Machine-learning estimates, not calculations

zinc-blende CdTe in F-43m, C on Te's site next to Na on Cd's site
functional: estimated HSE06
remark: shallow levels aren't counted
(+1/−1) defect level above the top of the valence band: 0.31 eV

4H-SiC, tin–chlorine complex (Sn_Si–Cl_C)
functional: estimated HSE06
pairing energy for neutral defects (energy cost of separating the pair): 0.36 eV